Machine-learning estimates, not calculations

formula; theory; remark; work of separation [J m⁻²]
Ba₃SnO(100)/YI₃(0001) junction; estimated r²SCAN+rVV10; this method failed a lab check: work of separation; 0.61
Ir₂Si(001)/Ta₂C(011̄1) junction; estimated r²SCAN+rVV10; -; 4.13
Th(100)/ZrRu(100) junction; estimated r²SCAN+rVV10; -; 4.47
Sc₂C(0001)/SnNb₂O₆(100) junction; estimated r²SCAN+rVV10; this method failed a lab check: work of separation; 1.49
Sc(0001) on TiSi(001) (FeB structure); estimated r²SCAN+rVV10; this method has passed no lab check, and failed one on pairs that react; 3.04
TaNi₃(001)/Li₃As(101̄0) junction; estimated r²SCAN+rVV10; this method failed a lab check: work of separation; 1.73
YbPd(110)/CdF₂(111) junction; estimated r²SCAN+rVV10; this method failed a lab check: work of separation; 1.9
Cu(100)/PdGa(100) junction; estimated r²SCAN+rVV10; -; 2.84
CaIn₂P₂(0001)/ZnO₂H₂(001) junction; estimated r²SCAN+rVV10; -; 1.26
Pm-3m LaB6(111) on Fm-3m ScB12(111); estimated r²SCAN+rVV10; -; 3.61
Na₂HgO₂(001)/CaSO₄(010) junction; estimated r²SCAN+rVV10; -; 0.37
film of Os(0001) on YSi(010); estimated r²SCAN+rVV10; this method has passed no lab check, and failed one on pairs that react; 3
LaPt₂(111)/GeSb₂Te₄(0001) junction; estimated r²SCAN+rVV10; this method failed a lab check: work of separation; 1.46
R3m MoS2(0001) on P63/mmc Na3Sb(10-10); estimated r²SCAN+rVV10; -; 0.34
Co₂MnSn(100)/CuAl(001) junction; estimated r²SCAN+rVV10; -; 3.98
ScPt(111)/SrRuO₃(010) junction; estimated r²SCAN+rVV10; -; 4.64
P63mc KSnAs(10-10) on Pm-3m KHgF3(100); estimated r²SCAN+rVV10; -; 1.55
TiAlN₂(001) [rock salt (100)]/LaRh(111) junction; estimated r²SCAN+rVV10; -; 2.09
Pt₂Te₃(0001)/Mg(0001) junction; estimated r²SCAN+rVV10; -; 0.79
LaPt₂(100)/Pd₁₃Te₃(100) junction; estimated r²SCAN+rVV10; -; 3.41
AuZn(110)/CaSO₄(100) junction; estimated r²SCAN+rVV10; this method failed a lab check: work of separation; 0.42
SrSiO₃(101̄)/CuSbS₂(001) junction; estimated r²SCAN+rVV10; -; 0.5
Mg(101̄0)/Nb(111) junction; estimated r²SCAN+rVV10; -; 2.52
Cu₂SnTe₃(010)/hexagonal GaN(101̄0) junction; estimated r²SCAN+rVV10; this method failed a lab check: work of separation; 0.59